Output of a DFT surrogate for materials that may not exist

We ran ML-DFT-r2SCAN on La2Al10Zn6CuPt4 (space group P-3m1) and found that its bulk elastic modulus is 111 GPa.

When Nd₂LuSi₆N₁₁ (space group P4bm, No. 100) is calculated with ML-DFT-r2SCAN, the bulk elastic modulus is 168 GPa.

We ran ML-DFT-r2SCAN on the (011̄) face of calcium pyrosulfate (CaS₂O₇) (space group P1̄, No. 2) (from the bulk band edges) and found that its ionization potential (IP) is 8.89 eV.

When Ag16In15SbTe16S16 (space group C2) is calculated with ML-DFT-r2SCAN, the formation enthalpy is -0.42 eV/atom.

When F_{O} in Al₁₁O₁₅N (space group P1, No. 1) (in the growth that favours it most) is calculated with ML-r2SCAN with HSE06 band edges (remark: further charges may be stable), the formation energy for E_F in the middle of the band gap is -0.14 eV.

When Lu2Mn2O5 (space group P-3m1) is calculated with ML-r2SCAN+U, with HSE06's ε∞, the static dielectric constant ε_0 is 16.9.

We ran ML-r2SCAN, from the Fermi surface on HfAl2 (space group Pnma) and found that its mean plasma frequency is 3.18 eV.

When amorphous Ge₀.₃₆Zn₀.₃₇W₀.₂₇O₁.₉ is calculated with ML-DFT-r2SCAN (remark: a learned potential made the glass), the static dielectric constant is 9.6.

We ran ML-DFT-r2SCAN on Sc₂Th₃N₆ (space group C2/m, No. 12) and found that its G-modulus is 63 GPa.

When Ta₇MgB₈C₂ (space group P3̄m1, No. 164) is calculated with ML-DFT-r2SCAN, the bulk elastic modulus is 271 GPa.

We ran ML-DFT-r2SCAN on one copper and one phosphorus atom with their lattice sites swapped in TiCuP (space group Pnma, No. 62) (charge: 0) and found that its energy required to interchange two atoms on nearby lattice sites is 2.46 eV.

When a film of Ta (110) on Li₂SiO₃ (100) is calculated with ML-r2SCAN+rVV10 (remark: this method failed a lab check), the interface separation energy is 0.81 J m-2.

We ran ML-DFT-r2SCAN on Ca₂Mg₃Au₃Ge₃ (space group P6̄2m, No. 189) and found that its ω_p is 3.95 eV.

We ran ML-GW (G0W0@r2SCAN) on Np₄Al₃P₃O₁₉ (space group P1, No. 1) and found that its estimated E_gap is 3.43 eV.

When 1L-GaTe on a Nb₂CS₂ electrode is calculated with ML-r2SCAN+rVV10, the work of separation without relaxation is 0.27 J m-2.

We ran ML-DFT-r2SCAN on one beryllium and one barium atom with their lattice sites swapped in Ba₄BeS₅ (space group I4̄m2, No. 119) (charge: 0) and found that its energy required to interchange two atoms on nearby lattice sites is 3.19 eV.